Predictions of a model fitted to DFT for real and hypothetical materials.

Task: estimate the ML-r2SCAN+rVV10 result for the scandium(0001)/TiSi-terminated pentatitanium trisilicide (10−11) interface (remark: this method failed a lab check).
Answer: interfacial cleavage energy 3.22 J m-2

Task: estimate the ML-HSE06 result for Se on Co's site in Cs2CoFeSe4 (space group Fddd) (remark: further charges may be stable).
Answer: (0/+) defect level above the top of the valence band 0.34 eV

Q: What does an ML model of the study of a defect (r2SCAN, against HSE06's band edges) give for the point defect Sn_Sb in orthorhombic Ag3SbS4 (space group Pmn2_1, #31) (remark: further charges may be stable)?
A: The defect formation energy for a midgap Fermi level, minimized over the allowed atomic chemical potentials is 0.43 eV.

Task: estimate the ML-r²SCAN result for Ba2Zr4O9F2 (space group C222).
Answer: optical permittivity ε_opt 3.83

Q: What does ML-r2SCAN+rVV10 with HSE06 band edges give for F-43m gallium arsenide (100) on F-43m indium arsenide (100), fit 2?
A: The valence band offset of GaAs with respect to InAs is 0.07 eV.

Task: estimate the ML-r²SCAN result for cubic AlB4O6N (space group F-43m, #216).
Answer: estimated bandgap energy 6.65 eV

Task: estimate the ML-r²SCAN result for monoclinic Ag2Al2Te3S (space group C2, #5).
Answer: high-frequency dielectric constant ε∞ (r2SCAN) 7.09

Q: What does ML-r2SCAN+rVV10 with HSE06 band edges give for the monolayer zirconium disulfide/silver(100) interface (remark: this method failed a lab check)?
A: The Schottky barrier Φn is 0.31 eV.

Task: estimate the ML-r2SCAN+rVV10 with HSE06 band edges result for P41212 SiO2(100) on I-42d CdSnP2(110).
Answer: valence band offset of SiO2 with respect to CdSnP2 -3.21 eV

Q: What does ML-r²SCAN give for monoclinic BaGe3P2(40-1) (space group C2/m, #12)?
A: The E_surf is 0.59 J m-2.

Task: estimate the ML-r2SCAN+rVV10 with HSE06 band edges result for Pbca zinc monoantimonide (100) on P6_3mc aluminum nitride (10-10).
Answer: valence band offset of ZnSb with respect to AlN 2.73 eV

Task: estimate the ML-r2SCAN+U result for AlCrO4 (space group Cmmm).
Answer: plasma energy ħω_p 1.23 eV

Q: What does ML-r2SCAN+rVV10 give for monoclinic Pb2SiSe3 (space group P2_1/m, #11) (remark: without LO-TO splitting)?
A: The top zone-centre optical mode is 383 cm-1.

Task: estimate the ML-r2SCAN+rVV10 result for triclinic Rb5BPb2S9 (space group P-1, #2) (remark: without LO-TO splitting).
Answer: top zone-centre optical mode 839 cm-1

Task: estimate the ML-r2SCAN+rVV10 with HSE06 band edges result for the lead(001)/tin dioxide (101) interface.
Answer: Schottky barrier Φn -0.25 eV

Q: What does an ML model of a learned potential give for amorphous Ga25Si7Se68?
A: The mass density ρm is 4.18 g/cc.